Estimates, from a fitted model

For each compound: ML-estimated band gap [eV]; ML-estimated thermal conductivity κ [W m⁻¹ K⁻¹]; ML-estimated Debye temperature θ_D [kelvin]
Si₃AgAlSe₈, 2.8, 0.69, 210
AsGe₆, 0.53, 3.70, 320
Zn₀.₉₆Mg₀.₀₄F₂, 8.2, 6.2, 420
LaRhSeO6, 2.7, 4.09, 410
Ba₀.₉₅Ca₀.₀₅CuSF (space group P4/nmm, no. 129), 3.2, 1.35, 300
CaAg₂GeS₄, 1.9, 0.63, 210
Na₄Zn(SiTe₃)₂, 1.9, 0.64, 160
AgAl₀.₄Ga₀.₆Te₂, 1.6, 1.01, 180
RbHoHgSe₃, 2.4, 0.69, 160
BaCaAg₂P₂, 1.1, 1.96, 280
Na₂MoTeO₆, 3.8, 1.45, 310
CuVS₂, 0.73, 1.65, 320
As₃Se₄, 1.9, 1.30, 170
ScTeCl, 1.5, 3.06, 220
Li₃MoC₃, 1.2, 7.8, 450
Rb₀.₀₆K₂.₉₄ErV₂O₈, 3.6, 2.19, 340
Ca₂ZnB₂As₄, 1.3, 3.36, 300
AgHg2BrO2, 2.0, 0.92, 130
SrHf₀.₃₅Ti₀.₆₅O₃, 3.3, 4.87, 490
VRb2Br3O11, 2.9, 1.00, 220
Al₀.₀₈Ga₀.₉₂As, 1.5, 13.9, 340
KAl0.17Te1.83O6, 1.9, 2.97, 370
Mn₃ZnSi₄N₂O₉, 4.6, 3.27, 550
InGeS2.4Te0.6, 1.8, 0.98, 210